# Estimates from a network trained on simulations (not simulated directly)

Compound  Theory  Interface energy [J/m²]
Ni4B3/Si(111)  ML-DFT-r2SCAN  0.48
TiPt3/Si(001)  ML-DFT-r2SCAN  -0.01
Zr3Au/AlSb(110)  ML-DFT-r2SCAN  0.21
Pt3Si/SiGe(001)  ML-DFT-r2SCAN  -0.23
Ag3In/AlN(0001)  ML-DFT-r2SCAN  1.86
PtGa2/In2AsP(110)  ML-DFT-r2SCAN  0.70
LaGa2/InAlAs2(110)  ML-DFT-r2SCAN  0.03
Pt3Sn/AlGaN2(000-1)  ML-DFT-r2SCAN  1.30